{"formula": "LaY2Pt4", "sg": "Immm", "xc": "ML-r²SCAN", "energy of formation [eV per atom]": -1.24}
{"formula": "Sc2TiV5Ta4B8C4", "sg": "Cmmm, orthorhombic", "xc": "ML-r²SCAN", "energy of formation [eV per atom]": -0.82}
{"formula": "CaCu2SnS4", "sg": "I-42m, tetragonal", "xc": "ML-r²SCAN", "energy of formation [eV per atom]": -0.83}
{"formula": "PdCrTe6", "sg": "P-1", "xc": "ML-r²SCAN+rVV10", "energy of formation [eV per atom]": -0.17}
{"formula": "ZnSn3O7", "sg": "Pmn21", "xc": "ML-r²SCAN+U", "energy of formation [eV per atom]": -1.84}
{"formula": "Pd2CrSe4", "sg": "P4122", "xc": "ML-r²SCAN", "energy of formation [eV per atom]": -0.47}
{"formula": "AlIn5Sn3Cl8F9", "sg": "Pc, monoclinic", "xc": "ML-r²SCAN+rVV10", "energy of formation [eV per atom]": -2.00}
{"formula": "Zn2SnGeN4", "sg": "Pmn21", "xc": "ML-r²SCAN", "energy of formation [eV per atom]": -0.21}
{"formula": "Mg2PdAu6", "sg": "C2/m, monoclinic", "xc": "ML-r²SCAN", "energy of formation [eV per atom]": -0.38}
{"formula": "Y10Hf3Mg8Ag3Rh6", "sg": "P-3m1, trigonal", "xc": "ML-r²SCAN", "energy of formation [eV per atom]": -0.46}
{"formula": "TlZr3P5", "sg": "P21/m", "xc": "ML-r²SCAN", "energy of formation [eV per atom]": -0.96}
{"formula": "W31N48", "sg": "P-31m, trigonal", "xc": "ML-r²SCAN", "energy of formation [eV per atom]": -0.47}
{"formula": "KSrAsO4", "sg": "Cm, monoclinic", "xc": "ML-r²SCAN+rVV10", "energy of formation [eV per atom]": -2.33}
{"formula": "GdAl23TiSi5O48", "sg": "P1", "xc": "ML-r²SCAN", "energy of formation [eV per atom]": -3.25}
{"formula": "ZrPdAuAl", "sg": "F-43m, cubic", "xc": "ML-r²SCAN", "energy of formation [eV per atom]": -0.71}
{"formula": "Zr8Si2C7", "sg": "R-3m, rhombohedral", "xc": "ML-r²SCAN", "energy of formation [eV per atom]": -0.89}
{"formula": "BiPtAlO6", "sg": "P-31c, trigonal", "xc": "ML-r²SCAN", "energy of formation [eV per atom]": -1.43}
{"formula": "SrAu2Al2", "sg": "I4/mmm, tetragonal", "xc": "ML-r²SCAN", "energy of formation [eV per atom]": -0.69}
{"formula": "Cd6I3Br3N2", "sg": "Immm, orthorhombic", "xc": "ML-r²SCAN+rVV10", "energy of formation [eV per atom]": -0.51}
{"formula": "Al4As2Se3", "sg": "Cc, monoclinic", "xc": "ML-GGA-PBEsol", "energy of formation [eV per atom]": -0.66}
{"formula": "BaTi2O5", "sg": "Pnma", "xc": "ML-r²SCAN", "energy of formation [eV per atom]": -3.40}
{"formula": "Ca2Cu2AsIr", "sg": "P-6m2", "xc": "ML-r²SCAN", "energy of formation [eV per atom]": -0.54}
{"formula": "MgZr2Co2", "sg": "Immm", "xc": "ML-r²SCAN", "energy of formation [eV per atom]": -0.08}
{"formula": "BiGaH4", "sg": "P-4, tetragonal", "xc": "ML-r²SCAN", "energy of formation [eV per atom]": 0.13}
{"formula": "Cu9Al27As18Te17Ni", "sg": "Pmm2, orthorhombic", "xc": "ML-r²SCANh", "energy of formation [eV per atom]": -0.54}
{"formula": "GeBi6C2O15", "sg": "P3_121, trigonal", "xc": "ML-r²SCAN", "energy of formation [eV per atom]": -1.42}
{"formula": "Na6TlI8", "sg": "Fm-3m, cubic", "xc": "ML-r²SCAN+rVV10", "energy of formation [eV per atom]": -1.24}
{"formula": "CuBeGaSe3", "sg": "Cm, monoclinic", "xc": "ML-r²SCAN+rVV10", "energy of formation [eV per atom]": -0.65}
{"formula": "GaCoTeO6", "sg": "P4_2nm, tetragonal", "xc": "ML-r²SCAN+U", "energy of formation [eV per atom]": -1.48}
{"formula": "Nd8TaNi7Ag14Au2", "sg": "R-3m", "xc": "ML-BEEF-vdW", "energy of formation [eV per atom]": -0.25}
{"formula": "KLa2Ca2Pt4Zn2P6", "sg": "P-3m1", "xc": "ML-r²SCAN", "energy of formation [eV per atom]": -1.15}
{"formula": "Ti8Zn4Pb4O23", "sg": "C2/m, monoclinic", "xc": "ML-r²SCAN0", "energy of formation [eV per atom]": -2.61}